Estimated by a model fitted to DFT

P-31m Ta2N(11-2-1) on Pm-3m Ti3InN(110) by surrogate r²SCAN+rVV10 -> ideal work of separation 4.28 J/m^2
Fe(100) on top of Zr3O(10-11) by surrogate r²SCAN+rVV10 -> ideal work of separation 3.83 J/m^2
HfRu(110) on top of Ta(100) by surrogate r²SCAN+rVV10 -> ideal work of separation 4.22 J/m^2
R-3m RbSmS2(0001) on P63mc CdBr2(0001) [4H polytype] by surrogate r²SCAN+rVV10 -> ideal work of separation 0.23 J/m^2
YPt3(100) on top of K3P(0001) by surrogate r²SCAN+rVV10 (remark: this method failed a lab check: work of separation) -> ideal work of separation 1.05 J/m^2
RuB2(210) (ruthenium diboride type)/AgMg(110) interface by surrogate r²SCAN+rVV10 (remark: this method has passed no lab check, and failed one on pairs that react) -> ideal work of separation 2.58 J/m^2
Pt3Te4(0001) on top of MoSi2(110) by surrogate r²SCAN+rVV10 -> ideal work of separation 1.26 J/m^2
Cu3Sn(001) on top of Cr(111) by surrogate r²SCAN+rVV10 -> ideal work of separation 3.02 J/m^2
Ti6O(0001) on top of Al(111) by surrogate r²SCAN+rVV10 -> ideal work of separation 3.66 J/m^2
P-62m Pd2Si(0001) on P63/mmc Pt2Si3(0001) by surrogate r²SCAN+rVV10 -> ideal work of separation 3.03 J/m^2
Dy(10-10) on top of NbAs(001) by surrogate r²SCAN+rVV10 -> ideal work of separation 3.47 J/m^2
Li(111) on top of KMnF3(100) by surrogate r²SCAN+rVV10 (remark: this method failed a lab check: work of separation) -> ideal work of separation 1.93 J/m^2
YIr2(111) on top of NdCd(100) by surrogate r²SCAN+rVV10 -> ideal work of separation 3.46 J/m^2
CoSi(111) on top of HfMo2(111) by surrogate r²SCAN+rVV10 -> ideal work of separation 4.69 J/m^2
tetragonal HfO2(001) on top of CaHI(001) by surrogate r²SCAN+rVV10 -> ideal work of separation 0.24 J/m^2
Sr3SiO(010) on top of ferroelectric orthorhombic HfO2(100) by surrogate r²SCAN+rVV10 -> ideal work of separation 1.49 J/m^2
TbAs(100) on top of Ti2AlC(0001) by surrogate r²SCAN+rVV10 -> ideal work of separation 2.61 J/m^2
R-3m PdCoO2(01-12) on Pm-3m ScAl3(110) by surrogate r²SCAN+rVV10 -> ideal work of separation 2.84 J/m^2
P-3m1 Ge2Sb2Te5(0001) on Pca21 HfO2(100) by surrogate r²SCAN+rVV10 -> ideal work of separation 0.35 J/m^2
TiGa3(001) on top of GeSe(001) by surrogate r²SCAN+rVV10 (remark: this method failed a lab check: work of separation) -> ideal work of separation 1.31 J/m^2
PtGe(001) on top of Sb(0001) by surrogate r²SCAN+rVV10 -> ideal work of separation 0.84 J/m^2
TiGe2(010) on top of SrHg(111) by surrogate r²SCAN+rVV10 -> ideal work of separation 1.51 J/m^2
ScNi2(110) on top of LiAlGe(110) by surrogate r²SCAN+rVV10 (remark: this method failed a lab check: work of separation) -> ideal work of separation 3 J/m^2
CaPtO3(010) on top of PbTi3O7(001) by surrogate r²SCAN+rVV10 -> ideal work of separation 1.66 J/m^2